| crystal | symmetry | system | method | remark | ionization potential [eV] |
|---|---|---|---|---|---|
| Cd7ZnTe8(2 1 1) | F-43m, cubic | from the bulk band edges | ML-DFT-HSE06 | - | 5.95 |
| HoCuTeF(1 0 1) | P4/nmm, tetragonal | from the bulk band edges | ML-DFT-HSE06 | 4f levels left out | 4.26 |
| Ba2Cu2CoO2S2(0 0 1) | I4/mmm, tetragonal | from the bulk band edges | ML-DFT-HSE06 | - | 5.57 |
| Te2GeI8 | C2/m | (100) surface, from the bulk band edges | ML-r²SCAN+rVV10 | - | 6.01 |
| C14H19NO3S(0 1 -1) | P-1, triclinic | from the bulk band edges | ML-DFT-r2SCAN | - | 5.51 |
| C20H36NiS8(1 0 0) | F-43m, cubic | from the bulk band edges | ML-DFT-r2SCAN | - | 4.30 |
| KNiAsF6(01-11) | P3, trigonal | from the bulk band edges | ML-r²SCAN+U | - | 7.30 |
| Sb2SiS6(1 1 1) | Fdd2, orthorhombic | from the bulk band edges | ML-r²SCAN+rVV10 | - | 6.13 |
| Ac2InGaTe3O3(1 1 0) | P1, triclinic | from the bulk band edges | ML-DFT-r2SCAN | - | 4.91 |
| RaFe2S4(1 2 1) | I4/m, tetragonal | from the bulk band edges | ML-r²SCAN+rVV10 | - | 5.81 |
| Lu(SeO3)F(0 0 1) | P-1, triclinic | from the bulk band edges | ML-DFT-r2SCAN | - | 7.20 |
| chalcocyanite (CuSO4) | - | (0 1 1) face, from the bulk band edges | ML-DFT-r2SCAN | - | 7.76 |
| Rb2KRh(HO)6(0 0 1) | P21/c, monoclinic | from the bulk band edges | ML-DFT-HSE06 | - | 4.65 |
| Nb2O5(1 1 3) | Pmmn, orthorhombic | from the bulk band edges | ML-DFT-r2SCAN | - | 7.40 |
| AgCd2AlS4 | I-42m | (001) surface, from the bulk band edges | ML-r²SCAN+rVV10 | - | 5.71 |
| Ca6Sb3P | P21/c | (10-1) surface, from the bulk band edges | ML-DFT-HSE06 | - | 3.77 |
| Ga3BAs4(1 0 1) | I-42m, tetragonal | from the bulk band edges | ML-DFT-r2SCAN | - | 4.86 |
| SrBi2B4O10(1 0 1) | P-1, triclinic | from the bulk band edges | ML-DFT-HSE06 | - | 6.81 |
| Ag2GeS3(1 2 0) | P212121, orthorhombic | from the bulk band edges | ML-DFT-HSE06 | - | 6.32 |
| C3AsO4(10-10) | P63, hexagonal | from the bulk band edges | ML-DFT-HSE06 | - | 7.32 |
| K3MnC5S5N5(0001) | R3m, rhombohedral | from the bulk band edges | ML-r²SCAN+rVV10 | - | 5.07 |
| BaAlTaO5 | C2/c | (001) surface, from the bulk band edges | ML-DFT-HSE06 | - | 7.11 |
| Sr3In2O6(0 1 -1) | P-1, triclinic | from the bulk band edges | ML-DFT-HSE06 | - | 5.13 |
| Rb2CdO2(1 0 3) | I4/mmm, tetragonal | from the bulk band edges | ML-r²SCAN+rVV10 | - | 3.54 |
| HgAl2Se4(1 0 0) | I-4, tetragonal | from the bulk band edges | ML-DFT-HSE06 | - | 7.35 |
| Bi5Ru2O12(2 0 -1) | C2/m, monoclinic | from the bulk band edges | ML-DFT-r2SCAN | - | 4.59 |
| CaSn(BO3)2 | R-3 | (0001) surface, from the bulk band edges | ML-DFT-r2SCAN | - | 4.97 |
| Rb4Fe2O5(0 1 0) | P21/c, monoclinic | from the bulk band edges | ML-DFT-HSE06 | - | 3.88 |
| KAgZn2Cl6(1 1 -3) | C2/c, monoclinic | from the bulk band edges | ML-r²SCAN+rVV10 | - | 6.73 |
| LiLa3GeS7 | P63 | (10-10) surface, from the bulk band edges | ML-DFT-HSE06 | - | 5.84 |
| GeP2O6F2 | P-3 | (11-21) surface, from the bulk band edges | ML-r²SCAN+rVV10 | - | 9.48 |
| Ag2PbS2(3 1 -2) | C2/c, monoclinic | from the bulk band edges | ML-DFT-HSE06 | - | 5.49 |